Crystal & Symmetry & Theory & Lowest plasmon energy [eV] \\
\hline
V2GaC & R-3m & ML-r²SCAN & 16.9 \\
GaFe$_2$PdPt$_8$ & #189 & ML-r²SCAN & 22.9 \\
Y$_7$Nb$_4$In$_3$Sn$_2$O$_{12}$ & #1 & ML-r²SCAN & 9.6 \\
Ag4PtZn8 & R-3c & ML-r²SCAN & 10.7 \\